At the ML-r2SCAN+rVV10 level, the (001) facet of thallium gallium disulfide (C2/c) (from the bulk band edges) shows an ionization energy of 5.64 eV.
According to ML-HSE06 hybrid DFT, the (001) facet of In$_{7}$GaV$_{8}$O$_{28}$ (C2) (from the bulk band edges) has an ionization energy of 6.13 eV.
According to ML-HSE06 hybrid DFT, the (100) facet of Rb$_{2}$Mn$_{2}$Se$_{3}$S (P$\bar{1}$) (from the bulk band edges) has an ionization energy of 4.66 eV.
At the ML-r2SCAN meta-GGA level, the (112) facet of SnCeO$_{4}$ (I4$_{1}$/a) (from the bulk band edges) shows an ionization energy of 7.25 eV.
At the ML-r2SCAN meta-GGA level, the Sr2TbCu2GaO7 (100) surface (Ima2) (from the bulk band edges) (remark: 4f levels left out) shows an ionization energy of 4.79 eV.
According to ML-r2SCAN meta-GGA, the (100) surface of Tl4PdF8 (Fmm2) (from the bulk band edges) has an ionization energy of 6.28 eV.
At the ML-r2SCAN+rVV10 level, the ($\bar{1}$21) facet of YHg$_{3}$SeS$_{6}$ (P$\bar{1}$) (from the bulk band edges) shows an ionization energy of 5.91 eV.
According to ML-r2SCAN meta-GGA, the (112) surface of Ca3AlN3 (Cmcm) (from the bulk band edges) has an ionization energy of 2.68 eV.
At the ML-r2SCAN meta-GGA level, the (110) facet of ZnP$_{2}$N$_{4}$ (I$\bar{4}$2d) (from the bulk band edges) shows an ionization energy of 7.48 eV.
At the ML-r2SCAN meta-GGA level, the (01$\bar{1}$2) facet of Cd$_{4}$PtO$_{6}$ (R$\bar{3}$c) (from the bulk band edges) shows an ionization energy of 5.06 eV.
At the ML-HSE06 hybrid DFT level, the (110) facet of CH$_{7}$N$_{5}$O$_{3}$ (P$\bar{1}$) (from the bulk band edges) shows an ionization energy of 7.17 eV.
According to ML-HSE06 hybrid DFT, the (010) facet of strontium pyrotantalate (Cmc2$_{1}$) (from the bulk band edges) has an ionization energy of 7.63 eV.